Estimates for ideal, clean interfaces

{"compound": "P-3m1 AgScSe2(10-12) on Pnma BaCl2(001)", "method": "estimated r²SCAN+rVV10", "work of separation per unit area [J m⁻²]": 0.5}